Surrogate-model predictions

Calculations on the Fe_{Al}–Cu_{i} center in α-aluminum oxide in R-3c, #167 with estimated HSE yield a binding energy (positive if they attract) (Fe_Al(0) + Cu_i(+1) → Fe_Al–Cu_i(+1)) of 0.54 eV.
With ML-predicted HSE, we obtain for Ga on Si's site next to I on O's site in α-quartz SiO2 in P3221 a binding energy (positive if they attract) (between neutral defects) of 6.6 eV.
Calculations on the Be_{Al}–Cl_{i} center in AlN (aluminum nitride) with ML-HSE yield a binding energy (positive if they attract) (between neutral defects) of 3.95 eV.
With surrogate HSE, we obtain for a pair made of a vanadium-on-Si substitution and a Cr interstitial in 4H-silicon carbide in P6_3mc, #186 a binding energy (positive if they attract) (Fermi level at mid-gap) of 1.35 eV.
With ML-estimated HSE, we obtain for the S_{O}–Na_{i} center in baddeleyite-type hafnia a binding energy (positive if they attract) (S_O(+4) + Na_i(+1) → S_O–Na_i(+5)) of -0.58 eV.
Calculations on Sr on Zr's site next to Zn on Zr's site in monoclinic ZrO2 in P21/c with estimated HSE yield a binding energy (positive if they attract) (Sr_Zr(0) + Zn_Zr(-1) → Sr_Zr–Zn_Zr(-1)) of 1.49 eV.
Calculations on a vacancy of O next to interstitial K in HfSiO4 in I41/amd with ML-estimated HSE yield a binding energy (positive if they attract) (Fermi level at mid-gap) of 0.9 eV.
Calculations on a pair made of a Li interstitial and a vanadium interstitial in Si (silicon) with ML-estimated HSE yield a binding energy (positive if they attract) (Li_i(+1) + vanadium_i(+1) → Li_i–vanadium_i(+2)) of -0.05 eV.
Calculations on the N_{O}–Re_{Ce} center in fluorite cerium dioxide with surrogate HSE yield a binding energy (positive if they attract) (Fermi level at mid-gap) of 1.45 eV.
Calculations on a pair made of a C-on-Si substitution and a vanadium interstitial in β-silicon nitride with surrogate HSE yield a binding energy (positive if they attract) (C_Si(-1) + vanadium_i(0) → C_Si–vanadium_i(-1)) of 3.66 eV.
With estimated HSE, we obtain for the Mn_{i}–O_{i} center in ordered Hf0.5Zr0.5O2 in Pc, #7 (ordered alloy structure) a binding energy (positive if they attract) (Fermi level at the conduction band's bottom) of 0.04 eV.
Calculations on the Ga_{N}–La_{B} center in h-boron nitride in P6_3/mmc, #194 with ML-estimated HSE yield a binding energy (positive if they attract) (Ga_N(+2) + La_B(+2) → Ga_N–La_B(+4)) of 2.78 eV.
Calculations on the Nb_{Al}–Li_{i} center in AlAs (aluminum arsenide) with ML-HSE yield a binding energy (positive if they attract) (Nb_Al(0) + Li_i(+1) → Nb_Al–Li_i(+1)) of 0.28 eV.
Calculations on the Si_{Zn}–H_{i} center in ZnTe (zinc telluride) with ML-predicted HSE yield a binding energy (positive if they attract) (Si_Zn(+2) + H_i(+1) → Si_Zn–H_i(+3)) of -0.48 eV.
Calculations on the As_{B}–Na_{i} center in cubic boron arsenide in F-43m, #216 with ML-predicted HSE yield a binding energy (positive if they attract) (As_B(0) + Na_i(+1) + 2 e⁻ → As_B–Na_i(-1)) of 0.56 eV.
Calculations on the F_{As}–Sr_{Ga} center in GaAs (gallium(III) arsenide) with ML-estimated HSE yield a binding energy (positive if they attract) (F_As(+2) + Sr_Ga(-1) → F_As–Sr_Ga(+1)) of 2.01 eV.
With ML-estimated HSE, we obtain for the B_{W}–Li_{i} center in 2H-tungsten disulphide a binding energy (positive if they attract) (between neutral defects) of 2.25 eV.
With ML-HSE, we obtain for the Sc_{Cd}–W_{Cd} center in CdTe (cadmium telluride) a binding energy (positive if they attract) (Fermi level at the conduction band's bottom) of 0.12 eV.
Calculations on the Si_{Ga}–Na_{i} center in GaN (gallium(III) nitride) with ML-predicted HSE yield a binding energy (positive if they attract) (between neutral defects) of -0.49 eV.
With ML-predicted HSE, we obtain for Ga on O's site next to interstitial Mn in wurtzite ZnO in P63mc a binding energy (positive if they attract) (Fermi level at the conduction band's bottom) of 1.08 eV.
With estimated HSE, we obtain for the Mg_{Zn}–Si_{O} center in InGaZnO4 (IGZO) in P2/m, #10 (ordered alloy structure) a binding energy (positive if they attract) (Mg_Zn(0) + Si_O(+2) → Mg_Zn–Si_O(+2)) of -0.03 eV.
Calculations on the Mg_{In}–Mn_{i} center in InP (indium(III) phosphide) with surrogate HSE yield a binding energy (positive if they attract) (Mg_In(-1) + Mn_i(+1) → Mg_In–Mn_i(0)) of 0.61 eV.
Calculations on the N_{O}–Co_{i} center in rutile stannic oxide with ML-predicted HSE yield a binding energy (positive if they attract) (Fermi level at mid-gap) of 0.65 eV.
Calculations on the K_{Si}–Mn_{Si} center in Si2N2O (disilicon dinitride oxide) in Cmc2_1, #36 with surrogate HSE yield a binding energy (positive if they attract) (K_Si(-1) + Mn_Si(-1) → K_Si–Mn_Si(-2)) of 1.17 eV.